Estimated by a model fitted to DFT

| Formula | Symmetry | System | Functional | Result |
|---|---|---|---|---|
| CuAu-I ordered In0.5Ga0.5As | P-4m2 | Li–Nb complex (LiIn–NbIn), ordered alloy | estimated HSE06 hybrid DFT | binding energy (positive if they attract) (between neutral defects) 1.51 eV |
| Si | Fd-3m | Cr diffusing interstitially, diamond-cubic, charge state +2 | ML-predicted r2SCAN meta-GGA | migration barrier 0.91 eV |